Learned estimates of DFT results for possibly hypothetical materials (not calculations):

RuAl(110) on SiC(11−20) (4H structure) by ML-r²SCAN+rVV10 with HSE06 band edges -> electron injection barrier 1.63 eV
In4RuAl3 (space group P4/mmm, No. 123) by ML-r2SCAN meta-GGA -> room-temperature resistivity 20.6 μΩ cm
amorphous Si0.82Hf0.18OxNy (N/(N+O) = 0.25) by ML-r²SCAN+rVV10 (remark: a learned potential made the glass) -> density ρ 3.69 g/cm^3
SrNi4P2 (space group R-3m, No. 166) by ML-r2SCAN meta-GGA -> plasma energy ħω_p 4.21 eV